Estimates from a network trained on simulations for materials that may not exist

When Ga2S7Sn2 (space group Imma) is calculated with ML-r²SCAN, the incompressibility is 56 GPa.

When the Ir(100)/GaTe monolayer junction is calculated with ML-r²SCAN+rVV10, the ideal work of separation (unrelaxed) is 1.63 J/m^2.

We ran ML-r²SCAN+rVV10 on the CrTe5Y5 (010) surface (space group C2/m) and found that its work function Φ is 3.47 eV.

When InSb/In0.5Al0.5As0.0625P0.9375 on GaAs(001) is calculated with ML-HSE06+SOC (remark: this method failed a lab check), the valence-band edge of InSb above that of In0.5Al0.5As0.0625P0.9375 is 2.05 eV.

We ran ML-r²SCAN+U and HSE06 on GeMgMoO4 (space group Imma) and found that its static dielectric constant κ is 11.7.

When an I4/mmm In(001)/F-43m AgI(100) Schottky contact is calculated with ML-r²SCAN+rVV10 with HSE06 band edges (remark: this method failed a lab check), the n-type Schottky barrier is 1.16 eV.

When amorphous (Ta2O5)0.444(HfO2)0.496(Sc2O3)0.06 is calculated with ML-r²SCAN (remark: a learned potential made the glass), the static dielectric constant is 18.4.

We ran an ML model of the study of a defect (r²SCAN, against HSE06's band edges) on an Y_Ba center in BaO2 (space group I4/mmm) (remark: further charges may be stable) and found that its formation energy of the defect with the Fermi level at mid-gap, under growth conditions that favour it is 1.12 eV.

When Al2Br2ClFI2 (space group Imma) is calculated with ML-r²SCAN+rVV10, the valence-band hole effective mass is 1.46 m₀.

We ran ML-r²SCAN+rVV10 on SrHgGeS4 (space group Ama2) (remark: without LO-TO splitting) and found that its highest-frequency Γ mode without LO–TO splitting is 421 cm⁻¹.

We ran ML-r²SCAN on amorphous Ga86Ge14 oxide (remark: a learned potential made the glass) and found that its static dielectric constant is 10.8.

When C2Cr3Mn2Nb3 (space group Fd-3m) is calculated with ML-r²SCAN, the plasma energy is 1.47 eV.

We ran ML-r²SCAN+rVV10 with HSE06 band edges on the I41/a SrWO4(101)/R-3m NaN3(01-12) interface and found that its valence-band edge of SrWO4 above that of NaN3 is -1.18 eV.

When the Fm-3m Co2FeAl(100)/Fddd RuAl2(001) interface is calculated with ML-r²SCAN+rVV10 (remark: this method failed a lab check), the work of separation is 4.52 J/m^2.

When the Cd0.5625Mg0.4375S0.5Se0.5/In0.3125Al0.625Ga0.0625As heterojunction, pseudomorphic on In0.625Al0.375As(110) is calculated with ML-HSE06+SOC (remark: this method failed a lab check), the conduction-band edge of In0.3125Al0.625Ga0.0625As above that of Cd0.5625Mg0.4375S0.5Se0.5 is 0.22 eV.

We ran ML-HSE on Na2CuNb2O4F6·2H2O (space group P21/c) and found that its estimated E_gap is 4.44 eV.